1. Ag6Au7CaSn2 in No. 139: ML-r2SCAN estimated E_gap 0.00 eV
2. Ga3La3Pt8 in No. 2: ML-r2SCAN+rVV10 estimated E_gap 0.00 eV
3. InNb3Te3 in P21/m: ML-r2SCAN+rVV10 estimated E_gap 0.00 eV
4. Cd6Cl21CsI2Rb4 in No. 2: ML-r2SCAN+rVV10 estimated E_gap 1.64 eV